cubic manganese telluride Mn₃Te (space group Pm3̄n) was studied in ML-DFT-r2SCAN, where its room-temperature resistivity equals 86 μΩ·cm. monoclinic sodium lithium hafnium oxide NaLiHfO₃ (space group C2/c) was studied in ML-DFT-r2SCAN, where its predicted band gap equals 5.16 eV. bilayer Mn2WS4 was studied in ML-r²SCAN+rVV10 (remark: this method failed a lab check), where its work of adhesion (Wad) equals 0.349 J m⁻². Within an ML model of a dielectric-dependent hybrid + spin-orbit coupling, Ba0.5Pb0.5TiO3/BiAlO3 on KTaO3(001) (remark: this method failed a lab check) is found to have an Ec(second layer) - Ec(first layer) of -0.11 eV. trigonal K₂SnS₆O₂₁ (space group P3̄) was studied in ML-DFT-r2SCAN, where its static εr equals 5.53. zincospiroffite (Zn₂Te₃O₈) was studied in ML-r²SCAN+U, with HSE06's ε∞, where its static εr equals 15.6. Within ML-DFT-r2SCAN, monoclinic Sc-Ti-Al-Ag compound Sc₂Ti₇Al₉Ag (space group P2₁/m) is found to have a formation energy from the elements of -0.39 eV atom⁻¹. Within ML-DFT-r2SCAN, the (102) surface of Ba2SnAs4 (space group I-42d) is found to have a γ_surf of 0.47 J m⁻². Within ML-DFT-r2SCAN, tetragonal Ce-Y-Cu compound Ce₂YCu (space group P4mm) is found to have a formation energy from the elements of -0.02 eV atom⁻¹. Within ML-r²SCAN+U, tetragonal rubidium molybdenum fluoride Rb₃MoF₇ (space group I4₁) (at 300 K) is found to have a lattice thermal conductivity κ_pure of isotopically pure material of 0.70 W/m-K. a film of chalcopyrite-type CuPN₂(101) on rhombohedral RbTmS₂(0001) was studied in ML-r²SCAN+rVV10 with HSE06 band edges (remark: 4f levels left out), where its Ev(film) - Ev(substrate) equals -1.18 eV. largely disordered MgRu on amorphous ZrO₂ was studied in ML-DFT-r2SCAN (remark: a learned potential made the glass; this method failed a lab check), where its EWF equals 3.69 eV. A (001)-oriented surface of monoclinic Sc₂(SeO₃)(SeO₄)(TeO₃) (space group P2₁/c) was studied in ML-DFT-r2SCAN, where its γ_surf equals 0.45 J m⁻². amorphous Si69Sc17Y14 oxide was studied in ML-DFT-HSE06 (remark: a learned potential made the glass), where its predicted gap with tail states equals 5.79 eV. Within ML-r²SCAN+rVV10, hexagonal Ca₂Be₆GeC₃N₈O₄ (space group P6₃cm) (remark: without LO-TO splitting) is found to have a highest phonon wavenumber at q = 0 (without LO–TO splitting) of 2171 cm-1. Within ML-r²SCAN+rVV10, the tetragonal Sr₂Nb₅O₉(001)/rhombohedral ZnSnF₆(011̄2) interface (remark: this method failed a lab check) is found to have an ideal work of separation (W_sep) of 1.81 J m⁻².